Surrogate-model predictions

| Compound | Theory | Remark | Work per unit area to separate the interface into two free surfaces [J m-2] |
|---|---|---|---|
| Pnma Ir2Si (001) on top of Cmm2 V2MoO8 (010) | surrogate r²SCAN+rVV10 | this method failed a lab check: work of separation | 1.95 |
| I4/mcm BaTe2 (101) on top of P6_3mc BeO (10-10) | surrogate r²SCAN+rVV10 | - | 0.44 |